Rough figures, taken from calculations and perturbed at random

{"compound": "ZB gallium(III) arsenide", "system": "silicon–tellurium complex (Si_Ga–Te_As)", "method": "approximate HSE06", "pair binding energy for neutral defects (> 0 is attractive) [eV]": -0.27}